Estimated by a model fitted to DFT

Crystal & Functional & Work of separation [J/m²] \\
\hline
film of P6_3/mmc Re(10-10) on P6_3/mmc Dy(0001) & surrogate r2SCAN+rVV10 & 4.02 \\